# Predictions of a model fitted to DFT for materials that may not exist (not simulated directly)

When Ho$_2$O$_2$Se in I4/mmm is calculated with ML-DFT-r2SCAN, the directionally averaged lattice thermal conductivity κ$_l$ at room temperature for a monoisotopic composition (Peierls–Boltzmann equation, r2SCAN) is 7.8 W m⁻¹ K⁻¹.